# Predictions of a model fitted to DFT for known or invented materials

Crystal  Symmetry  Functional  r2SCAN band gap before spin-orbit correction [eV]
Ra2ZnBi2  Ibam  ML-DFT (r2SCAN)  0.42